Learned estimates of DFT results for materials that may not exist

When CdSiO4 (P-421m) is calculated with ML-r2SCAN+U, the predicted min. direct gap is 3.0 eV. When Mn3Cu3Sb4As2S18 (P21/c) is calculated with ML-r2SCAN+rVV10, the predicted min. direct gap is 0.9 eV. We ran ML-HSE06 hybrid DFT on ScSbO2Br2 (Pmm2) and found that its predicted min. direct gap is 3.4 eV. We ran ML-r2SCAN+rVV10 on Na2AsAlTe2 (Ibam) and found that its predicted min. direct gap is 1.3 eV. When Cs2Au2CdP2 (Ibam) is calculated with ML-HSE06 hybrid DFT, the predicted min. direct gap is 1.8 eV. When La2HgZnSe5 (Cmc21) is calculated with ML-HSE06 hybrid DFT, the predicted min. direct gap is 1.4 eV. We ran ML-r2SCAN+rVV10 on Ba2O(SeO4) (P-6) and found that its predicted min. direct gap is 2.2 eV. We ran ML-r2SCAN+rVV10 on Ba2NF (P-3m1) and found that its predicted min. direct gap is 1.5 eV. When La3O4I (Cmcm) is calculated with ML-r2SCAN meta-GGA, the predicted min. direct gap is 4.3 eV. We ran ML-r2SCAN+rVV10 on Ba2SrPbSe4 (P2/m) and found that its predicted min. direct gap is 2.5 eV. When Si6H6ClN (Pnma) is calculated with ML-r2SCAN+rVV10, the predicted min. direct gap is 2.6 eV. We ran ML-r2SCAN meta-GGA on Sr3Zn4Cd2O9 (C2/m) and found that its predicted min. direct gap is 1.7 eV. We ran ML-r2SCAN meta-GGA on AgPO2F2 (C2/c) and found that its predicted min. direct gap is 2.7 eV. When NaGa(NP2)4 (P21/c) is calculated with ML-r2SCAN+rVV10, the predicted min. direct gap is 1.9 eV. We ran ML-HSE06 hybrid DFT on RaSr(SO4)2 (P-3m1) and found that its predicted min. direct gap is 7.1 eV. When C5H8AgBrN2 (C2/m) is calculated with ML-r2SCAN+rVV10, the predicted min. direct gap is 3.1 eV. We ran ML-r2SCAN meta-GGA on Rb3Ca2PuO6 (C2/m) and found that its predicted min. direct gap is 1.6 eV. When Li6Hg3Ge3Te6Se2S4 (C2) is calculated with ML-HSE06 hybrid DFT, the predicted min. direct gap is 2.0 eV. When CaFe3(PO4)3 (Imma) is calculated with ML-r2SCAN+U, the predicted min. direct gap is 0.9 eV. When RbKZn2AsP (P3m1) is calculated with ML-r2SCAN+rVV10, the predicted min. direct gap is 0.9 eV. We ran ML-HSE06 hybrid DFT on PdAs4S3Br (Pbcm) and found that its predicted min. direct gap is 1.9 eV. When HfP2Se6 (P-31c) is calculated with ML-r2SCAN+rVV10, the predicted min. direct gap is 1.9 eV. We ran ML-r2SCAN+rVV10 on CuSr2InLa4 (Pmn21) and found that its predicted min. direct gap is 0.3 eV. We ran ML-r2SCAN meta-GGA on ordered Hg0.5Mg0.5Te (R3m) and found that its predicted min. direct gap is 0.7 eV. When Zr2TiN4 (R-3m) is calculated with ML-r2SCAN meta-GGA, the predicted min. direct gap is 1.0 eV. We ran ML-r2SCAN meta-GGA on LaRhO3 (C2) and found that its predicted min. direct gap is 0.8 eV. We ran ML-r2SCAN+U+rVV10 on CsFrFeBr4 (P-1) and found that its predicted min. direct gap is 3.0 eV. We ran ML-r2SCAN meta-GGA on BeInB2AsSe4 (P1) and found that its predicted min. direct gap is 2.2 eV. When MgAl2HfO6 (Pmn21) is calculated with ML-r2SCAN meta-GGA, the predicted min. direct gap is 5.8 eV. We ran ML-HSE06 hybrid DFT on Nd3Si2S8I (C2/c) (remark: 4f levels left out) and found that its predicted min. direct gap is 3.5 eV. When RbVMo2O8 (P-3m1) is calculated with ML-r2SCAN+U, the predicted min. direct gap is 1.4 eV. We ran ML-HSE06 hybrid DFT on CsY3Hf2O9 (R-3m) and found that its predicted min. direct gap is 5.4 eV.